{"formula": "BaLuOP", "sg": "Pca21", "xc": "ML-r2SCAN shifted to the HSE06 gap", "Δn (long-wavelength limit)": 0.138}
{"formula": "monoclinic Ta2Nb3In5O20", "sg": "P21, #4", "case": "at 300 K", "xc": "ML-DFT-r2SCAN", "wavenumber below which vibrational modes carry 50% of the heat current [cm⁻¹]": 52.6}
{"formula": "BiIn2S4", "sg": "Imma", "xc": "ML-r2SCAN+rVV10", "Pugh's ratio B/G": 5.54}
{"formula": "Zn4Al6O12Te", "sg": "I-43m", "xc": "ML-DFT-r2SCAN", "electron Fröhlich coupling constant": 1.58}